Rough figures, taken from calculations and perturbed at random.

The barrier height for holes going from InAs to GaSb for the InAs-on-GaSb(001) heterointerface, according to approximate r2SCAN, is about -0.3 eV.
The entry for substitutional P on Si site 1 of plane 3, with 4 Si nearest neighbors, in sample 3 of an amorphous Pt0.50Si0.50 contact to Si records the approximate r2SCAN (VASP, relaxed) change in electron barrier height (ΔΦB,n) as -0.60 eV.
When Ta_i migration in zinc-blende boron arsenide (neutral charge state, unpaired electrons: 1) is treated with approximate r2SCAN, the migration energy (Em) for three-dimensional transport is about 2.92 eV.
System: the O_As–v_Al center in zinc-blende aluminum arsenide (F-43m, #216) (remark: v_Al can rearrange into a lower defect); functional: approximate HSE06; Eb for neutral pair from neutral constituents (> 0 is attractive): about 3.05 eV.
What does approximate r2SCAN+rVV10 give for the unrelaxed W_sep of the PdBi2–single-layer MoSe2 interface? 0.00 J m-2.
The predicted lowest energy found at a separation of 4.61 Å relative to the nearest-neighbor pair (charge state 0) for C on O's site next to a vacancy of O in monoclinic HfO2 (P21/c), using approximate r2SCAN, is about 1.28 eV.
Entry for O_i migration in hcp ruthenium metal: approximate r2SCAN migration barrier along [0 0 1] = 0.94 eV.
Q: What is the approximate r2SCAN Eb for (La_Hf-Sn_Hf)′ formed from La_Hf′ + Sn_Hf^{×} (> 0 is attractive) for the La_Hf–Sn_Hf center in monoclinic hafnium dioxide (P21/c, #14)? A: -0.1 eV.
The metastable acceptor level (0/−) above Ev that approximate r2SCAN assigns to a F_O center in wurtzite beryllia (P63mc, #186) is 6.73 eV.
The transition level (0/2−) above Ev for Mg on Zr's site next to Sr on Zr's site in monoclinic ZrO2 (P21/c) (remark: the host may rearrange around Mg_Zr–Sr_Zr(0); the host may rearrange around Mg_Zr–Sr_Zr(-2)), according to approximate PBE0, is 1.33 eV.
With exchange and correlation described by approximate r2SCAN (Ansatz, on a learned potential's structure, grain ang: 18, mesh ang: 45, relaxed ang: 11), the E_seg per defect for the Σ9(114) tungsten grain boundary containing an interstitial boron impurity at position 1 is -4.2 eV.
